ML-r²SCAN+rVV10 gives an In(101) coating on TiAl-terminated Ti3AlN(001) (antiperovskite structure) (remark: this method failed a lab check) a reversible work per unit area to separate the interface into two free surfaces of 2.0 J m⁻².

ML-r²SCAN+rVV10 gives Zn(0001) on SrO(001) (rock salt structure) (remark: this method failed a lab check) a reversible work per unit area to separate the interface into two free surfaces of 0.8 J m⁻².

ML-r²SCAN+rVV10 predicts that an In(101) coating on PdSi(011) (MnP structure) (remark: this method failed a lab check) has a reversible work per unit area to separate the interface into two free surfaces of 1.6 J m⁻².

ML-r²SCAN+rVV10 gives a TiN(001) coating on Sn-terminated CaSnO3(010) (orthorhombic perovskite structure) (remark: this method failed a lab check) a reversible work per unit area to separate the interface into two free surfaces of 2.5 J m⁻².

ML-r²SCAN+rVV10 gives a Pd(001) coating on Li2O(110) (antifluorite structure) (remark: this method failed a lab check) a reversible work per unit area to separate the interface into two free surfaces of 1.3 J m⁻².

ML-r²SCAN+rVV10 gives a Zn(0001) coating on B-terminated HfB2(0001) (aluminium diboride structure) (remark: this method failed a lab check) a reversible work per unit area to separate the interface into two free surfaces of 2.4 J m⁻².

ML-r²SCAN+rVV10 predicts that a Cd(0001) coating on Mo-terminated SrMoO3(001) (cubic perovskite structure) (remark: this method failed a lab check) has a reversible work per unit area to separate the interface into two free surfaces of 1.0 J m⁻².

ML-r²SCAN+rVV10 gives Pb(111) on BaWO4(101) (scheelite structure) (remark: this method failed a lab check) a reversible work per unit area to separate the interface into two free surfaces of 0.3 J m⁻².

ML-r²SCAN+rVV10 gives an Ir(111) coating on MoC(10−10) (tungsten carbide structure) (remark: this method failed a lab check) a reversible work per unit area to separate the interface into two free surfaces of 5.1 J m⁻².

ML-r²SCAN+rVV10 gives a Cr(110) coating on Sr-terminated SrHfO3(010) (orthorhombic perovskite structure) (remark: this method failed a lab check) a reversible work per unit area to separate the interface into two free surfaces of 1.2 J m⁻².

ML-r²SCAN+rVV10 predicts that a Cu(111) coating on TiSi2(111) (C49 structure) (remark: this method failed a lab check) has a reversible work per unit area to separate the interface into two free surfaces of 2.8 J m⁻².

ML-r²SCAN+rVV10 predicts that an AgMg(110) coating on Ga2O3(010) (β-gallia structure) (remark: this method failed a lab check) has a reversible work per unit area to separate the interface into two free surfaces of 2.0 J m⁻².

ML-r²SCAN+rVV10 predicts that V(110) on SrO-ended SrTiO3(001) (cubic perovskite structure) (remark: this method failed a lab check) has a reversible work per unit area to separate the interface into two free surfaces of 1.5 J m⁻².

ML-r²SCAN+rVV10 gives CuAu(101) on Sr2TiO4(001) (K2NiF4 structure) (remark: this method failed a lab check) a reversible work per unit area to separate the interface into two free surfaces of 0.9 J m⁻².

ML-r²SCAN+rVV10 gives a Pb(001) coating on TiO2(101) (rutile structure) (remark: this method failed a lab check) a reversible work per unit area to separate the interface into two free surfaces of 0.5 J m⁻².

ML-r²SCAN+rVV10 gives a Pb(001) coating on GaPO4(01−12) (berlinite structure) (remark: this method failed a lab check) a reversible work per unit area to separate the interface into two free surfaces of 0.5 J m⁻².

ML-r²SCAN+rVV10 gives a TiN(001) coating on WO3(010) (monoclinic tungsten trioxide structure) (remark: this method failed a lab check) a reversible work per unit area to separate the interface into two free surfaces of 1.3 J m⁻².

ML-r²SCAN+rVV10 gives Ag(111) on SrMoO4(001) (scheelite structure) (remark: this method failed a lab check) a reversible work per unit area to separate the interface into two free surfaces of 0.5 J m⁻².

ML-r²SCAN+rVV10 gives an Ag(111) coating on Mg-terminated MgB2(0001) (aluminium diboride structure) (remark: this method failed a lab check) a reversible work per unit area to separate the interface into two free surfaces of 2.2 J m⁻².

ML-r²SCAN+rVV10 predicts that La(111) on YPO4(100) (zircon structure) (remark: this method failed a lab check) has a reversible work per unit area to separate the interface into two free surfaces of 1.1 J m⁻².

ML-r²SCAN+rVV10 predicts that Sr(111) on MgCO3(10−14) (calcite structure) (remark: this method failed a lab check) has a reversible work per unit area to separate the interface into two free surfaces of 0.7 J m⁻².

ML-r²SCAN+rVV10 predicts that a Ga(010) coating on TaN-terminated Ta2N(10−11) (ε-Fe2N structure) (remark: this method failed a lab check) has a reversible work per unit area to separate the interface into two free surfaces of 2.2 J m⁻².

ML-r²SCAN+rVV10 gives Al3Sc(111) on MoN(10−10) (δ-MoN structure) (remark: this method failed a lab check) a reversible work per unit area to separate the interface into two free surfaces of 2.6 J m⁻².

ML-r²SCAN+rVV10 gives Mo(110) on La-ended La2SiO5(010) (X1 oxyorthosilicate structure) (remark: this method failed a lab check) a reversible work per unit area to separate the interface into two free surfaces of 1.3 J m⁻².